BaBeP$_2$O$_7$ [P$\bar{1}$, No. 2] by ML-DFT (r2SCAN) → hole mass 8.2 m0
amorphous Co92Zr5Hf3 by ML-DFT (r2SCAN) (remark: a learned potential made the glass; the modulus is about 15% above a fully relaxed glass's) → modulus of elasticity in tension 154 GPa
K3Na2UInBr12 [P63/m] by ML-r2SCAN+rVV10 → estimated energy band gap 1.04 eV
GeW18S35 [P3m1], (11-20) surface by ML-r2SCAN+rVV10 → surface energy σ 2.06 J m⁻²
F-43m CdSe(111)A on Cmc21 Bi2SiO5(100) by ML-r2SCAN+rVV10 with HSE06 band edges → band offset VBM(CdSe) − VBM(Bi$_2$SiO$_5$) 1.90 eV
single-layer PbI$_2$ supported on NiAl (110) by ML-r2SCAN+rVV10 → unrelaxed work of separation W$_{sep}$ 0.23 J m⁻²
P63/mmc Ti3Al(10-10) on I41/a BaWO4(001) by ML-r2SCAN+rVV10 (remark: this method failed a lab check) → ideal work of separation 1.97 J m⁻²
Dy$_2$Sb$_5$ (dysprosium antimonide) [Ama2, No. 40] by ML-r2SCAN+rVV10 → G-modulus 34.7 GPa
La$_{0.5}$Y$_{0.5}$Al$_{0.5}$In$_{0.5}$O$_3$/PbTiO$_3$ heterostructure, strained to Ba$_{0.5}$Pb$_{0.5}$Zr$_{0.5}$Ge$_{0.5}$O$_3$ (001) by an ML model of a dielectric-dependent hybrid with spin–orbit coupling (remark: this method failed a lab check) → band offset CBM(PbTiO$_3$) − CBM(La$_{0.5}$Y$_{0.5}$Al$_{0.5}$In$_{0.5}$O$_3$) -2.49 eV
AlMg$_4$N$_5$ (aluminum magnesium nitride) [R$\bar{3}$m, No. 166] by ML-DFT (LDA) → bulk modulus B 182 GPa
Pb4Se3O [P21/m] by ML-r2SCAN+rVV10 → G-modulus 15.7 GPa
cubic PbF$_2$ (110)/orthorhombic ScAlO$_3$ (100), lattice match 2 by ML-r2SCAN+rVV10 with HSE06 band edges → band offset VBM(PbF$_2$) − VBM(ScAlO$_3$) -0.32 eV
Sc$_2$O$_3$–SiO$_2$–TiO$_2$–La$_2$O$_3$ glass (44.4 mol% Sc$_2$O$_3$, 36.1 mol% SiO$_2$, 13.5 mol% TiO$_2$, 6 mol% La$_2$O$_3$) by ML-DFT (r2SCAN) (remark: a learned potential made the glass) → energy of formation -3.42 eV/atom
Na$_5$AuP$_2$ (sodium gold phosphide) [C2/m, No. 12] by ML-DFT (r2SCAN) → G-modulus 15.6 GPa
Co2CuGa4 [P4/mmm], neutral Ga vacancy, Ga-rich by ML-DFT (r2SCAN) → E$_{form}$ 1.48 eV
Al0.3125Ga0.6875As0.5P0.5/ZnSe on GaAs(001) by ML-HSE06 with spin–orbit coupling (remark: this method failed a lab check) → band offset CBM(ZnSe) − CBM(Al$_{0.3125}$Ga$_{0.6875}$As$_{0.5}$P$_{0.5}$) -0.18 eV
In$_{0.3125}$Ga$_{0.6875}$As$_{0.3125}$Sb$_{0.6875}$/AlAs heterostructure, strained to InAs (001) by ML-HSE06 with spin–orbit coupling (remark: this method failed a lab check) → band offset CBM(AlAs) − CBM(In$_{0.3125}$Ga$_{0.6875}$As$_{0.3125}$Sb$_{0.6875}$) 0.25 eV
Si$_3$TeSe$_2$O$_3$ [P2$_1$/c, No. 14] by ML-r2SCAN and HSE06 → ε(0) 5.13
Ti$_4$Mg$_5$ intermetallic [I4/mmm, No. 139], (101) facet by ML-DFT (r2SCAN) → surface energy σ 1.36 J m⁻²
aluminum (Al), Zn at infinite dilution by ML-DFT (r2SCAN) → solution energy relative to the elemental solute 0.18 eV
thallium formate (TlHCO$_2$) [Pnna, No. 52], (121) facet by ML-DFT (r2SCAN) → valence band maximum below the vacuum level 5.93 eV
P21/c As2Se3(010) on I-42d ZnCN2(110) by ML-r2SCAN+rVV10 with HSE06 band edges → band offset VBM(As$_2$Se$_3$) − VBM(ZnCN$_2$) 1.12 eV
GaN (000$\bar{1}$) contacted by CaGe by ML-r2SCAN with HSE06 band edges (remark: this method failed a lab check) → Schottky barrier height for electrons 1.24 eV
Ca$_3$PBr$_3$ [I4$_1$32, No. 214], (110) facet by ML-DFT (r2SCAN) → surface energy σ 0.42 J m⁻²